Machine-learning estimates, not calculations

Ag on Hf's site next to Sc on Hf's site in monoclinic HfO2 was studied in estimated HSE06, where its energy lowering upon pairing, Ag_Hf(-3) + Sc_Hf(-1) → Ag_Hf–Sc_Hf(-4) equals -0.49 eV.
Within ML-r2SCAN, Li_Si bound to a nearest-neighbour Si vacancy in CoSi2 (fluorite-type) is found to have a diffusion barrier of 1.53 eV.